ML estimates for real and hypothetical materials.

Calculations on the Au(001)/MoN-ended MoN(11−20) interface with ML-r2SCAN+rVV10 (remark: this method failed a lab check) yield a work of separation W_sep of 2.51 J m⁻².
Calculations on a-Si48Se30Te22 with ML-r2SCAN+rVV10 (remark: a learned potential made the glass) yield an energy of formation from the elements of -0.12 eV per atom.
With ML-r2SCAN+rVV10, we obtain for a-Se88Ga12 (remark: a learned potential made the glass) an energy of formation from the elements of -0.10 eV per atom.
Calculations on a-Se56Zn37Ge7 with ML-DFT-r2SCAN (remark: a learned potential made the glass) yield an ε(0) of 11.7.